Estimates, from a fitted model

# ML-estimated a lattice parameter [nm]; ML-estimated volume per atom [Å³]; ML-estimated compression modulus [gigapascals]; ML-estimated Debye θ [kelvin]; ML-estimated melting point [K]
ErSiMo (#139): 0.4588 18.70 120 320 2070
Y1.4In0.6O3 (#206): 1.070 14.35 154 451 2485
Na2ZnSn (#194): 0.4706 26.3 27.6 235 847
R-3c Sr3MnSnO6: 0.903 14.16 121 414 1976
YCo2Pb (#139): 0.5756 17.80 99 268 1433
NdCu1.4In0.6 (#194): 0.6236 20.9 68 235 1183
Yb3P13 (#227): 1.124 19.45 68 328 1261
EuCo4Sb12 (#204): 0.945 22.8 89 276 1182